Estimates, from a fitted model

Columns: ML-estimated lattice component of the thermal conductivity [W/m·K]; ML-estimated highest optical mode frequency [meV]; ML-estimated Young's modulus E [GPa]
Cd5Al2Se8: 3.2 44.3 45.9
GaGeTe3: 1.4 37.1 41.0
Ba0.92Fe3.92Cu0.08Sb12.04: 1.8 30.5 127
Mg0.04Cd3.45Y0.01P2: 1.0 36.9 60
Eu0.95Fe3.94Ru0.06Sb12: 1.6 31.5 126
LaIS: 1.2 34.1 46.6
V0.85Ni0.95Pt0.05Sb: 4.2 34.6 146
Ag2ZnGeTe4: 0.8 27.8 44.7
Co0.05Fe0.95B2: 27 108 277
Bi4Ag3Gd3: 1.3 20.4 83
Al2MgSe4 (space group #166): 7.7 58.2 51
GaSiTe3 (space group #148): 1.4 61.6 40.2
Fe2InV: 12 35.8 195
Zn2SrTe2: 1.4 25.3 50
FeCoSb6: 3.8 33.9 135
Ce0.91Fe3.4Sb11.97Ru0.6: 1.5 32.8 141
Ho3Ir (space group #136): 2.2 20.4 60
GeTe3P: 1.0 51.1 37.6
Ni4Sb10.24Sn1.76: 2.8 27.9 106
Pr0.9Fe4Sb11.76Na0.24: 1.3 31.6 131
Pt0.96P0.04Sb0.57Bi1.35: 2.4 25.5 109
PtSe: 21 34.1 72
S0.8O0.2: 2.7 108 16.7
Hf0.2Zr0.8CoP: 12 50.1 286